Machine-learning estimates, not calculations

Q: What does surrogate r²SCAN+rVV10 give for GdNbO4(110) covered by PbTe(100)?
A: The work of separation is 0.56 J/m2.

Q: What does surrogate r²SCAN+rVV10 give for TaRu(101) covered by ZrRh3(100)?
A: The work of separation is 5.09 J/m2.

Q: What does surrogate r²SCAN+rVV10 give for RuGe(110) covered by GaAs(110)?
A: The work of separation is 1.43 J/m2.

Q: What does surrogate r²SCAN+rVV10 give for TaAs2(20-1) covered by PrH2(110)?
A: The work of separation is 1.85 J/m2.

Task: estimate the surrogate r²SCAN+rVV10 result for P63/mmc WB2(0001) on Fm-3m SrF2(111) (remark: this method failed a lab check: work of separation).
Answer: work of separation 0.72 J/m2

Q: What does surrogate r²SCAN+rVV10 give for PrPt2(100) covered by Pd4S(110)?
A: The work of separation is 3.58 J/m2.

Task: estimate the surrogate r²SCAN+rVV10 result for RbHoS2(11-20) covered by WP2(111) (remark: this method failed a lab check: work of separation).
Answer: work of separation 1.07 J/m2

Task: estimate the surrogate r²SCAN+rVV10 result for TmMg(110) covered by Mo2N(100).
Answer: work of separation 3.04 J/m2